Estimates, from a fitted model

Each compound, then its ML-estimated total thermal conductivity [W m⁻¹ K⁻¹]
VAl2 14
SrAg2SnSe4 0.49
KBiSO 1.1
Na3Bi1.97Mo0.03I6Br3 0.29
Cd3TeO5 1.8
Mn3Si2Nd6 1.4
BaCS3 1.1
Ba3Si2Er4Y4O19 1.5
K(FeS)2 2.0
Zr3Te2W6O28 2.0
SrAs2H4O4 1.4
TmCuSb 8
In3Sb3WO15 6.5
B3Ga5O12 8
HfCrN 20
KFe(WO4)2 2.6